## HgBa2S3 (space group Pnma)
ML-r2SCAN+rVV10 results
mh*: 1.4 m_e

## Li2Zn9P12O40 (space group P-1)
ML-r²SCAN results
mh*: 9 m_e

## ordered Mg0.125Cd0.875Si0.5Sn0.5P2 (space group P-1)
ML-r²SCAN results
mh*: 0.7 m_e

## Th7Cs14AsP17 (space group P-1)
ML-r2SCAN+rVV10 results
mh*: 2.5 m_e

## InIrF6 (space group C2/m)
ML-r2SCAN+rVV10 results
mh*: 8 m_e

## Ni7SnO16 (space group P-3m1)
ML-r2SCAN+U results
mh*: 5 m_e

## Mn2Ca4Br5F5 (space group P4/mmm)
ML-r2SCAN+U results
mh*: 5 m_e

## NiHg2Rb3F9 (space group P-3m1)
ML-r2SCAN+U results
mh*: 1.4 m_e